formula, symmetry, system, theory, remark, result
Ba3Sc2S6, I4/mmm, "N on S's site, in the growth that favours it most", ML-r²SCAN with HSE06 band edges, further charges may be stable, formation energy with the Fermi level at midgap 2.25 eV
La5Si5I3, C2/m, -, ML-r²SCAN+rVV10, -, rigidity modulus 25.7 GPa
"a-ZrSiON (27.1 at.% Zr, 10.5 at.% Si, 36.8 at.% O and 25.6 at.% N)", -, -, ML-r²SCAN with HSE06's shift, a learned potential made the glass; this method failed a lab check, estimated Tauc gap 3.45 eV
cesium thallium cadmium oxide (CsTlCdO3), C2/c, temperature: 300, ML-DFT (r2SCAN), -, "isotope-pure κph at T = 300 K, averaged over directions (BTE, r2SCAN) 1.78 W/mK"